Properties predicted by machine learning for known or invented materials.

When YIn₇Hg₈Cl₈ (space group I4/mmm, No. 139) is calculated with ML-r2SCAN+rVV10, the plasma energy ħω_p is 2.29 eV.
We ran ML-r²SCAN on Ni₄Ir₃ (space group I4/mmm, No. 139) and found that its plasma energy ħω_p is 5.66 eV.
We ran ML-r²SCAN on SrLaPd₂Co (space group P4/mmm, No. 123) and found that its plasma energy ħω_p is 2.27 eV.
We ran ML-r²SCAN on YHf₂Ga₂Pd₄ (space group Pnma, No. 62) and found that its plasma energy ħω_p is 2.43 eV.
We ran ML-r²SCAN on La₅Si₄ (space group P4₁2₁2, No. 92) and found that its plasma energy ħω_p is 1.21 eV.
We ran ML-r²SCAN on MnIn₄Fe₂Ge₃Rh (space group P6̄2m, No. 189) and found that its plasma energy ħω_p is 2.81 eV.
When IrTe₂ (space group Pa3̄, No. 205) is calculated with ML-r2SCAN+rVV10, the plasma energy ħω_p is 3.98 eV.
We ran ML-r²SCAN on Zr₂GaO (space group R3m, No. 160) and found that its plasma energy ħω_p is 4.29 eV.
When VCrC (space group Pmmn, No. 59) is calculated with ML-r²SCAN, the plasma energy ħω_p is 2.99 eV.
When Y2Ho3Sc5Si10 (space group Amm2) is calculated with ML-r2SCAN, from the Fermi surface, the average Drude plasma frequency is 2.92 eV.
We ran ML-r²SCAN on ZnGa₆Al₁₂ (space group C222, No. 21) and found that its plasma energy ħω_p is 7.88 eV.
We ran ML-r2SCAN+rVV10 on CaInSnBi (space group Pmmm, No. 47) and found that its plasma energy ħω_p is 6.80 eV.
We ran ML-r²SCAN on BaRh4Au (space group F-43m) and found that its plasma energy ħω_p is 4.37 eV.
When Ba₂Ra₄Bi₃F₂ (space group I4/mmm, No. 139) is calculated with ML-r2SCAN+rVV10, the plasma energy ħω_p is 1.43 eV.
When Zn₃CdBiAs₃Se₄ (space group P4̄2m, No. 111) is calculated with ML-r²SCAN, the plasma energy ħω_p is 1.23 eV.
When Mg₅Zn₃In₃ (space group P1, No. 1) is calculated with ML-r²SCAN, the plasma energy ħω_p is 6.31 eV.
When InRuP (space group Pnma) is calculated with ML-r²SCAN, the plasma energy ħω_p is 3.17 eV.
When Zr3NbC4 (space group C2/m) is calculated with ML-r²SCAN, the plasma energy ħω_p is 4.78 eV.
When Mg4NiGa3 (space group Pmm2) is calculated with ML-r²SCAN, the plasma energy ħω_p is 5.63 eV.
When Ta₄B₂BiS (space group P6̄m2, No. 187) is calculated with ML-r²SCAN, the plasma energy ħω_p is 4.33 eV.
We ran ML-r²SCAN on Co₃Be₂Al (space group P3̄m1, No. 164) and found that its plasma energy ħω_p is 5.67 eV.
We ran ML-r²SCAN on ScTe₅ (space group Cm, No. 8) and found that its plasma energy ħω_p (r2SCAN) is 3.36 eV.
We ran ML-r²SCAN on V₇CuP₇Pt₂W₁₅ (space group P4/mmm, No. 123) and found that its plasma energy ħω_p is 3.01 eV.
When Nb₁₂IrIn₃ (space group Pmmm, No. 47) is calculated with ML-r²SCAN, the plasma energy ħω_p is 2.62 eV.